Ca2 Co3 Ga1 Tl3 Zn10 (P1) was studied in ML-DFT-r2SCAN, where its interband ε2 (3 eV) equals 16.

ZnSiMoSe6 (P63mc) was studied in ML-r2SCAN+rVV10, where its size of the spin polarisation at Fermi level equals 4 %.

Within ML-DFT-r2SCAN, Fe4IrRhGa2 (P-4m2) is found to have a lowest plasmon of 18 eV.

Ca1 Co4 Cr2 O12 Pb2 (P3_121) was studied in ML-r2SCAN+U shifted to the HSE06 gap, where its refractive index at 589 nm (along c) equals 2.5.

As6 Nb3 O24 Y1 (R3) was studied in ML-DFT-r2SCAN, where its mean longitudinal polar phonon equals 73 meV.

Within ML-DFT-r2SCAN, Ag1 Al1 Ge1 O4 (I-4) is found to have an electron polaron mass of 0.6 m_e.

Within ML-DFT-r2SCAN, HoAuSi (Pnma) is found to have a lowest plasma frequency of 1.3 eV.

CuSO3 (P21/m) was studied in ML-r2SCAN + spin-orbit coupling, where its conduction spin splitting equals 0 meV.

Within ML-DFT-r2SCAN, La4 Mg1 N2 Te1 (P-6m2) is found to have an interband ε2 (3 eV) of 5.7.

Within ML-r2SCAN+rVV10, InGaAsP (Pmm2) is found to have a vibrational free energy (600 K) of -145 meV/atom.

Within ML-r2SCAN+rVV10, Cu3 Se2 (Pnna) is found to have a net magnetic moment of 0.00 μB per atom.

the trigonal SnSe2(0001)/trigonal ZrSe2(0001) interface was studied in ML-r2SCAN+rVV10, where its interface dipole equals 0.0 eV.